According to ML-r2SCAN+rVV10, ZnCd$_{2}$HgSe$_{4}$ (space group Pnnm) has a hole mass of 0.72 mₑ. According to ML-r2SCAN with HSE06 band edges, Cr$_{\mathrm{Nb}}$ in BaNb$_{2}$O$_{6}$ (barium metaniobate) (space group Pbam) (defect formation energy minimized over growth conditions) (remark: further charges may be stable) has a defect formation enthalpy with the Fermi energy at midgap of 0.39 eV. At the ML-DFT-r2SCAN level, neutral Va$_{\mathrm{O}}$ in HgSiO$_{3}$ (space group R$\bar{3}$c) (O-rich regime) shows an energy of formation of 2.84 eV. At the ML-r2SCAN+rVV10 level, BiCaSrAsSI$_{2}$ (space group C2/c) shows a hole mass of 0.85 mₑ. According to ML-DFT-r2SCAN, amorphous SiO2/HfO2 with an oxide layer of 75% P and 25% Be (remark: a learned potential made the glass; this method failed a lab check; the HfO2 is largely crystalline) has a ΔV$_{T}$ of -0.312 V. At the ML-r2SCAN+rVV10 level, post-perovskite PtCaO$_{3}$ shows a hole mass of 2.47 mₑ. According to ML-HSE06 + SOC, the interface of GaSb$_{0.5}$As$_{0.5}$ with Al$_{0.25}$In$_{0.75}$P, pseudomorphic on InP(001) (remark: this method failed a lab check) has a conduction band offset ΔE$_{c}$ (positive if lower in GaAs$_{0.5}$Sb$_{0.5}$) of 0.16 eV. At the ML-r2SCAN+rVV10 with HSE06 band edges level, a CoAl (110)/paratellurite-structured TeO$_{2}$ (101) stack shows an electron Schottky barrier of 1.71 eV. At the ML-r2SCAN+rVV10 level, SiO$_{2}$–B$_{2}$O$_{3}$–Al$_{2}$O$_{3}$ glass (71.8 mol% SiO$_{2}$, 21.2 mol% B$_{2}$O$_{3}$, 7.1 mol% Al$_{2}$O$_{3}$) (remark: a learned potential made the glass) shows an E$_{form}$ of -2.85 eV per atom. According to ML-DFT-r2SCAN, TiZrBa$_{4}$Na$_{4}$O$_{10}$ (space group P4) has a compression modulus of 76 GPa. At the ML-DFT-r2SCAN level, TlNa$_{3}$Rb(010) (space group Cmmm) shows a surface energy per unit area of 0.17 J/m^2. According to ML-r2SCAN+rVV10, NaGaO$_{2}$ (sodium gallate) (space group R$\bar{3}$m) has a heat of formation of -2.10 eV per atom. At the ML-r2SCAN+rVV10 level, the TiN (100)–1L-PtSe$_{2}$ interface shows a work of adhesion W$_{adh}$ for rigid separation of 1.02 J/m^2. At the ML-r2SCAN+rVV10 level, the HfN (100)–1L-Bi$_{2}$Se$_{3}$ interface shows a work of adhesion W$_{adh}$ for rigid separation of 2.18 J/m^2. At the ML-r2SCAN with HSE06 band edges level, GaAs (110) contacted by Ti$_{3}$Au (remark: this method failed a lab check) shows an electron Schottky barrier of 0.50 eV. According to ML-DFT-HSE06, the (100) surface of Ba3FeO4F (space group Pnma) (from the bulk band edges) has an ionization energy of 4.76 eV. According to ML-r2SCAN+rVV10 with HSE06 band edges, Ir$_{3}$Ge$_{7}$ (110) on a Bi$_{2}$O$_{2}$Te (112) substrate (remark: this method failed a lab check) has an electron Schottky barrier of -0.40 eV. According to ML-DFT-r2SCAN, Ag3AsS4 (space group P-43n) has a static relative permittivity of 11.8. At the ML-r2SCAN+rVV10 level, the (11-20) surface of Be2InAsTe2 (space group P3m1) shows an ionization energy of 5.27 eV. According to ML-r2SCAN+rVV10, an Ag (111)/tungsten carbide-structured MoC (10$\bar{1}$1) stack (remark: this method failed a lab check) has a work of separation (WoS) of 2.33 J/m^2. At the ML-DFT-r2SCAN level, AlIrHf (space group P$\bar{6}$2m) shows a compression modulus of 188 GPa. According to ML-DFT-r2SCAN, non-crystalline Fe$_{66}$Nb$_{20}$Si$_{14}$ (at.%) (remark: a learned potential made the glass; the modulus is about 15% above a fully relaxed glass's) has a modulus of elasticity of 152 GPa. At the ML-DFT-r2SCAN level, GaCu$_{8}$ (space group F$\bar{4}$3m) shows a modulus of rigidity (G) of 48.5 GPa. According to ML-r2SCAN+rVV10, Sn$_{28}$Ge$_{47}$Te$_{25}$ glass (at.%) (remark: a learned potential made the glass) has a modulus of elasticity of 45.0 GPa.